Machine-learning estimates, not calculations

When MoO2(10-1) (P21/c) on top of SrPd5(0001) (P6/mmm) is calculated with ML-predicted r2SCAN+rVV10, the W_sep is 1.74 J/m^2.
When Pm-3m YPd3(111) on R-3m Bi3Se4(0001) is calculated with ML-predicted r2SCAN+rVV10, the W_sep is 1.57 J/m^2.
When PtIn2(110) (Fm-3m) on top of Zr5Si3(10-10) (P63/mcm) is calculated with ML-predicted r2SCAN+rVV10, the W_sep is 2.9 J/m^2.
We ran ML-predicted r2SCAN+rVV10 on YAg(111) (Pm-3m) on top of CaF2(111) (Fm-3m) (remark: this method failed a lab check: work of separation) and found that its W_sep is 0.7 J/m^2.
We ran ML-predicted r2SCAN+rVV10 on P-6m2 NbN(10-12) on P6/mmm NbB2(10-11) and found that its W_sep is 3.59 J/m^2.
We ran ML-predicted r2SCAN+rVV10 on Cs2O(0001) (R-3m) on top of Rb2SnCl6(110) (Fm-3m) and found that its W_sep is 0.29 J/m^2.
When Tm(0001) (P63/mmc) on top of RbPrSe2(10-14) (R-3m) is calculated with ML-predicted r2SCAN+rVV10 (remark: this method failed a lab check: work of separation), the W_sep is 1.16 J/m^2.
When Sn(110) (I41/amd) on top of NiSb(10-10) (P63/mmc) is calculated with ML-predicted r2SCAN+rVV10, the W_sep is 1.44 J/m^2.
When P-3m1 SrMg2N2(0001) on R-3m RbErO2(0001) is calculated with ML-predicted r2SCAN+rVV10, the W_sep is 0.22 J/m^2.
We ran ML-predicted r2SCAN+rVV10 on Ru(0001) (P63/mmc) on top of Sc3InN(110) (Pm-3m) and found that its W_sep is 2.94 J/m^2.
We ran ML-predicted r2SCAN+rVV10 on LiGa(111) (Fd-3m) on top of Cs(110) (Im-3m) and found that its W_sep is 0.38 J/m^2.
When HfSi(001) (Pnma) on top of Pt2Si3(0001) (P63/mmc) is calculated with ML-predicted r2SCAN+rVV10, the W_sep is 3.12 J/m^2.
When MgSb2O6(100) (P42/mnm) on top of Ca4Sb2O(001) (I4/mmm) is calculated with ML-predicted r2SCAN+rVV10, the W_sep is 1.23 J/m^2.
We ran ML-predicted r2SCAN+rVV10 on Fm-3m Pd(110) on Immm LiC(101) (remark: this method failed a lab check: work of separation) and found that its W_sep is 1.73 J/m^2.
We ran ML-predicted r2SCAN+rVV10 on Ti5Si3(10-10) (P63/mcm) on top of SrMg(100) (Pm-3m) and found that its W_sep is 2.21 J/m^2.
When Cr2AlC(0001) (P63/mmc) on top of NaCl(100) (Fm-3m) is calculated with ML-predicted r2SCAN+rVV10 (remark: this method failed a lab check: work of separation), the W_sep is 0.35 J/m^2.